Estimates, from a fitted model

# ML-estimated highest zone-center phonon frequency [cm^-1]; ML-estimated volume per atom [Å³]; ML-estimated fusion temperature [K]
NaFeS2O8 = 1300 12.43 937
LiSCN = 2100 17.72 554
AlLiK2CF10 = 1100 13.11 676
AlH10N4 = 3800 8.74 489
CoCl = 290 18.67 866
ScSbF6 = 610 15.93 796
RbBaTa3O9 = 910 14.91 1936
ZnAl0.02Ga1.98Se4 = 290 23.8 1382
Nb4BaS8 = 420 20.7 1830
BaP2O4 = 1100 16.59 1085
PdBa2Si3 = 450 25.9 1484
B0.12Ga0.3724Al0.0076In0.5P = 590 21.5 1256
MnLa6Ge2S14 = 410 23.3 1589
Fe3H16O4Te4N4 = 2800 12.79 622
NdB4W = 870 11.10 2582
GeB = 770 13.17 1251